Machine-learning estimates, not calculations

compound & theory & remark & result \\
\hline
hexagonal Ta$_4$AlC$_3$ (0001) on top of tetragonal TiH$_2$ (101) & estimated r²SCAN+rVV10 & - & work per unit area to separate the interface into two free surfaces 4.18 J/m² \\
Fm-3m LaTe(100) on I-42d ZnSnSb2(100) & estimated r²SCAN+rVV10 & this method failed a lab check: work of separation & work per unit area to separate the interface into two free surfaces 0.79 J/m² \\
Rh(111) on CoSi(110) (FeSi structure) & estimated r²SCAN+rVV10 & this method has passed no lab check, and failed one on pairs that react & reversible work per unit area to separate the interface into two free surfaces 4.18 J/m² \\
Ce (001)–BaO-terminated BaTiO$_3$ (001) (cubic perovskite type) interface & estimated r²SCAN+rVV10 & this method failed a lab check: a work of adhesion's change between two substrates & reversible work per unit area to separate the interface into two free surfaces 1.08 J/m² \\